Machine-learning estimates for known or invented materials (not simulated directly).

When orthorhombic La₃SbO₃N₂ in Pnma, #62 (at 300 K) is calculated with ML-r²SCAN, the four phonon percent of heat carrying phonons scattering is 7.
When rhombohedral SbMnF₆ in R3̄, #148 (at 300 K) is calculated with ML-r2SCAN+U, the four phonon percent of heat carrying phonons scattering is 19.
We ran ML-r²SCAN on Sb5Se5S2 in P1 (at 300 K) and found that its four phonon percent of heat carrying phonons scattering is 12.
When tetragonal Ag₆VNbTe₈ in P4̄m2, #115 (at 300 K) is calculated with ML-r2SCAN+rVV10, the four phonon percent of heat carrying phonons scattering is 32.